A fitted model's guesses for materials that may not exist (not calculations).

Sc2ZrN2Se (P-3m1), neutral Va_N, N-rich growth conditions; ML-r²SCAN; E_f: 4.14 eV
SrAu2GeSe2S2 (C2), (101) face, from the bulk band edges; ML-r²SCAN+rVV10; ionization potential: 5.28 eV
SnC (F-43m), interstitial H; ML-HSE06 (remark: further charges may be stable); charge-state transition level (0/+) referenced to the VBM: 1.04 eV
monolayer BiOI on VS2; ML-r²SCAN+rVV10 with HSE06 band edges (remark: this method failed a lab check); electron Schottky barrier: 0.79 eV
AlScOxNy glass (Al:Sc = 84:16, O:N = 78:22); an ML model of a learned potential; specific mass: 3.13 g/cc
Zr2Ga3Ni2MoRh4 (P4/mmm); ML-r²SCAN; enthalpy of formation: -0.62 eV/atom
melt-quenched amorphous In10Ge9Te81 (at.%); ML-r²SCAN with HSE06's shift (remark: a learned potential made the glass; this method failed a lab check); predicted Tauc-plot optical bandgap: 0.61 eV
Zr8Ti3Sn (P-1); ML-r²SCAN; predicted energy band gap: 0.00 eV
Na4Sc2SbAsS8 (P-1); ML-evGW0; predicted energy band gap: 2.55 eV
cadmium gallium telluride (R-3m), diffusion of interstitial Cd, path: the easiest; ML-r²SCAN on a learned potential's paths; diffusion energy barrier: 0.47 eV
CrSi2-type NbGe2(10-10)/rhombohedral CdCl2(0001) interface; ML-r²SCAN+rVV10 with HSE06 band edges (remark: this method failed a lab check); electron Schottky barrier: 0.27 eV
melt-quenched amorphous La0.63Zr0.24Si0.13O0.79N0.6; ML-r²SCAN+rVV10 (remark: a learned potential made the glass); Young's modulus of elasticity: 89 GPa
SNiP (Pnma), diffusion of interstitial Ni, path: the easiest; ML-r²SCAN on a learned potential's paths; diffusion energy barrier: 0.63 eV
In2SnSeO3 (P-1), (100) face; ML-r²SCAN+D4; specific surface energy: 0.34 J/m^2
PaAlSi2Mo21C6 (Fmm2), (110) face; ML-r²SCAN; specific surface energy: 2.67 J/m^2
Sc3Be in contact with a-Al2O3; ML-r²SCAN (remark: a learned potential made the glass); unrelaxed interfacial separation energy per unit area: 4.33 J/m^2
Nb2SiCl4F3 (P63); ML-vdW-DF3-opt2; enthalpy of formation: -2.00 eV/atom
Yb9Sn3O2 (P-3m1); ML-r²SCAN; predicted energy band gap: 0.00 eV
Zr3TlB5 (P-62m); ML-GGA-PBEsol; resistivity ρ at 300 K: 14.3 μΩ-cm
ZrVSi contact on GaAs(110); ML-r²SCAN with HSE06 band edges (remark: this method failed a lab check); electron Schottky barrier: 0.51 eV
Fm-3m AgBr(110) on I-42d AgAlTe2(101); ML-r²SCAN+rVV10 (remark: this method failed a lab check); interface separation energy: 0.66 J/m^2
Tl(0001) on top of YAlO3(100); ML-r²SCAN+rVV10 (remark: this method failed a lab check); work of interfacial separation per unit area: 0.61 J/m^2
largely disordered NbTl in contact with a-Al2O3, with 2 O/nm² at the interface; ML-r²SCAN (remark: a learned potential made the glass; this method failed a lab check); effective gate work function φm,eff: 4.22 eV
C14H26As2N4O10 (P-1); ML-r²SCAN+rVV10; predicted energy band gap: 3.91 eV